Task: estimate the ML-r²SCAN result for BaAuIn2Si [I4mm].
Answer: C12 39 GPa

Q: What does ML-r²SCAN give for Cr5AgRu6Se2S18 [P3m1]?
A: The C12 is 57 GPa.

Task: estimate the ML-r²SCAN result for Rh2PtGe [Cmcm].
Answer: C12 186 GPa

Q: What does ML-r²SCAN give for Y6Ti2Mn6S19 [R-3m]?
A: The C12 is 53 GPa.

Task: estimate the ML-r²SCAN+rVV10 result for BaSn4Te5 [I4/mmm].
Answer: C12 36 GPa

Task: estimate the ML-r²SCAN result for Gd2Pd2Sn [P4/mbm].
Answer: C12 73 GPa

Q: What does ML-r²SCAN give for Y2Fe2Ni7Pt7 [P2/c]?
A: The C12 is 144 GPa.

Task: estimate the ML-r²SCAN result for ZrHf4N4 [I4/m, No. 87].
Answer: C12 140 GPa

Task: estimate the ML-r²SCAN+rVV10 result for C17H40N8O10 [C2, No. 5].
Answer: C12 13 GPa

Q: What does ML-r²SCAN give for Fe3VAl4La2 [Pbam, No. 55]?
A: The C12 is 45 GPa.

Q: What does ML-r²SCAN give for Ba2LaTlO5 [Cmc21]?
A: The C12 is 57 GPa.

Q: What does ML-r²SCAN+rVV10 and r²SCAN give for TiMgBa6Sb4As2 [P3, No. 143]?
A: The C12 is 22 GPa.

Q: What does ML-r²SCAN give for Al3SeS3 [I-43m]?
A: The C12 is 37 GPa.

Task: estimate the ML-r²SCAN+U result for MnCa2F8 [C2/m, No. 12].
Answer: C12 29 GPa

Q: What does ML-r²SCAN give for YMnV6B4W4 [Cmmm, No. 65]?
A: The C12 is 123 GPa.

Task: estimate the ML-r²SCAN result for Mn2K2Ge2O9 [Cmc2_1, No. 36].
Answer: C12 47 GPa

Task: estimate the ML-r²SCAN+rVV10 result for La4AsSe3 [R-3m, No. 166].
Answer: C12 39 GPa

Task: estimate the ML-r²SCAN result for Sr6MoP2PtO14 [Fm-3m, No. 225].
Answer: C12 80 GPa

Q: What does ML-r²SCAN give for Rh2Mo2O7 [Fd-3m, No. 227]?
A: The C12 is 164 GPa.

Q: What does ML-r²SCAN give for Mg4AgAl3 [R-3m]?
A: The C12 is 41 GPa.

Task: estimate the ML-r²SCAN result for RhMn2B2 [Immm, No. 71].
Answer: C12 141 GPa

Q: What does ML-r²SCAN give for Cu7Ga16In4Zr5Er6 [R3m, No. 160]?
A: The C12 is 63 GPa.

Q: What does ML-r²SCAN+rVV10 give for Sc2Te5 [Cmcm]?
A: The C12 is 21 GPa.

Q: What does ML-r²SCAN give for V4Al3B16Se [Cmmm, No. 65]?
A: The C12 is 78 GPa.